Estimates, from a fitted model

Columns: ML-estimated Poisson's ratio; ML-estimated Young's modulus [GPa]
CaCl₃ is 0.29 21
Ca₂MgAg is 0.31 35
Ag₃TlSe₂ is 0.38 30
W5Ge3 is 0.31 280
CoPdSb is 0.36 120
MnB0.4N1.6 is 0.31 180
Cs3Hg2F7 is 0.36 31
Nd₂HoNbO₇ is 0.27 190
Co₂S₃ is 0.25 150
Hf₀.₉₉V₀.₀₁N₀.₉₄ is 0.26 410
MnFeB₄ [No. 55] is 0.22 350
Mg₂VS₀.₂O₃.₈ is 0.29 170
Zr₃Li is 0.29 90
Na₃La₂RuSe₄O₁₄ is 0.29 67
Sm₂N₃ is 0.28 170
Mn₀.₉₇Cr₀.₀₃SbPt is 0.36 90